Task: estimate the ML-r2SCAN+U on a learned potential's paths result for interstitial Fe diffusion in Fe₃O₁₂Sr₄W (P4/mmm) (ion charge: 2, path: the easiest).
Answer: activation energy for migration 1.25 eV

Q: What does ML-r2SCAN with hybrid band edges give for an amorphous Al₀.₇Ca₀.₃O₁.₃₅ gate dielectric on GaN (remark: a learned potential made the glass; this method failed a lab check)?
A: The electron tunneling barrier is 2.23 eV.

Q: What does ML-DFT-r2SCAN give for BaPaNbO6 (P-31c)?
A: The average electron effective mass is 11.9 m0.

Task: estimate the ML-DFT-PBEsol result for the (10-10) surface of GaHf₆Te₂ (P-62m).
Answer: WF 3.72 eV

Task: estimate the ML-r2SCAN+rVV10 with HSE06 band edges result for S-site Se in S₄SrY₂ (Cmcm) (in the growth environment that most promotes this defect) (remark: further charges may be stable).
Answer: midgap formation energy 0.18 eV

Task: estimate the ML-r2SCAN+rVV10 with HSE06 band edges result for MoO₃(100) covered by Cr₅B₃(101) (remark: this method failed a lab check).
Answer: n-SBH 0.21 eV

Task: estimate the ML-HSE06 with spin–orbit coupling result for AlSb/AlAs0.125Sb0.875 on InP(001) (remark: this method failed a lab check).
Answer: Ev(AlSb) - Ev(AlAs₀.₁₂₅Sb₀.₈₇₅) 0.11 eV

Q: What does ML-DD-RSH-CAM with spin-orbit coupling give for Cs₄NiP₃SbY (C2)?
A: The predicted bandgap is 1.49 eV.

Task: estimate the ML-DFT-HSE06 result for Np₈O₃Se₃ (P1).
Answer: predicted bandgap 0.00 eV

Task: estimate the ML-DFT-r2SCAN result for Sc4Zn2In3Ga8 (Immm).
Answer: ħω_p 4.07 eV

Q: What does ML-r2SCAN+rVV10 give for amorphous In4Se73Te23 (remark: a learned potential made the glass)?
A: The mass density is 4.79 g/cc.

Q: What does ML-DFT-HSE06 give for Zn-site vanadium in O₄SnZn₂ (Cmmm) (remark: further charges may be stable)?
A: The trap level Et − Ev (1+/0) is 2.36 eV.

Q: What does ML-r2SCAN with HSE06 band edges give for the Tl/c-BN(001) contact (remark: this method failed a lab check)?
A: The n-SBH is 2.99 eV.

Q: What does ML-r2SCAN+rVV10 give for a single palladium impurity atom in Sb (R-3m)?
A: The solution enthalpy referenced to the pure solute element is 0.13 eV.

Task: estimate the ML-r2SCAN+rVV10 result for a single hafnium impurity atom in C (P6₃/mmc).
Answer: solution enthalpy referenced to the pure solute element 5.04 eV

Task: estimate the ML-DFT-r2SCAN result for Sc4CSe (C2/c).
Answer: heat of formation -0.85 eV atom⁻¹

Q: What does ML-DFT-r2SCAN give for AgCs₃ (P-1)?
A: The heat of formation is 0.05 eV atom⁻¹.

Q: What does ML-DFT-r2SCAN give for the (112) surface of Au₂Ga₂Sr (P4/nmm)?
A: The WF is 3.67 eV.

Q: What does ML-r2SCAN+U give for Co3V5O16 (Cm)?
A: The hole effective mass is 10.4 m0.

Task: estimate the ML-DFT-r2SCAN result for a-MgSbTe (atomic ratio Mg:Sb:Te = 8:8:84) (remark: a learned potential made the glass).
Answer: static dielectric constant 37.2

Q: What does ML-DFT-r2SCAN give for the interface between TaSn₃ and amorphous HfO₂ (remark: a learned potential made the glass; this method failed a lab check)?
A: The metal gate effective work function is 4.29 eV.

Task: estimate the ML-r2SCAN+rVV10 result for CdF₁₀Pb₄ (R-3m).
Answer: shear modulus μ 23.7 GPa

Q: What does ML-r2SCAN+U+rVV10 give for SrMnI4 (C2)?
A: The shear modulus μ is 6.2 GPa.

Task: estimate the ML-DFT-r2SCAN result for the Dy–Cr antisite pair in CCr₅Dy₂Si₄Ti₃ (P2/c) (charge: 0).
Answer: ΔE for site exchange of a nearby atom pair 2.64 eV